ML estimates for known or invented materials:

Compound; Symmetry; Case; Functional; Remark; Result
orthorhombic SrSHI; Pnma; (001) face; ML-r2SCAN+rVV10; -; VBM depth below vacuum 6.37 eV
tungsten-selenium glass (18 at.% W and 82 at.% Se); -; -; ML-r2SCAN+rVV10; a learned potential made the glass; tensile modulus 18.8 GPa
rock-salt TmN (100) deposited on cubic Rb2Te (110); -; -; ML-r2SCAN+rVV10 with HSE06 band edges; 4f levels left out; band offset VBM(film) − VBM(substrate) 0.93 eV
trigonal NpAlCaO6; P-31c; -; ML-r2SCANh; without LO-TO splitting; highest-frequency Γ mode without LO–TO splitting 770 1/cm